Estimated by a model fitted to DFT

Crystal  Symmetry  Case  Method  Remark  Result
wurtzite BeO  -  Hf dopant on a Be site next to a F dopant on an O site  ML-predicted HSE06  shallow levels aren't counted  double acceptor level (-1/-2) above E_v 8.39 eV
c-Si  -  interstitial Cr next to P on a lattice site  ML-HSE06  -  E_b (neutral pair from neutral constituents, energy cost of separating the pair) 0.16 eV
monoclinic HfO2  P21/c  Ta on Hf's site next to interstitial Na  ML-HSE06  shallow levels aren't counted  acceptor level (0/-1) above E_v 5.62 eV
zircon (ZrSiO4)  -  C dopant on a Zr site next to an Al dopant on a Zr site  ML-estimated HSE06  -  E_b (Fermi level at the valence band maximum, energy cost of separating the pair) 0.33 eV
rutile TiO2  P42/mnm  Se on O's site next to Te on O's site  estimated HSE06  -  E_b (Se_O^•• + Te_O^•••••• ⇌ (Se_O–Te_O)^••••••••, energy cost of separating the pair) -0.01 eV
wurtzite GaN  P63mc  Mg on Ga's site next to interstitial Co  surrogate HSE06  -  E_b (neutral pair from neutral constituents, energy cost of separating the pair) 3.84 eV
bixbyite In2O3  Ia-3, #206  interstitial H next to an Y dopant on an In site  ML-estimated HSE06  -  E_b (neutral pair from neutral constituents, energy cost of separating the pair) 0.1 eV
tetragonal ZrO2  P42/nmc, #137  C interstitial migration, q = +4  estimated r2SCAN  -  migration barrier 1.54 eV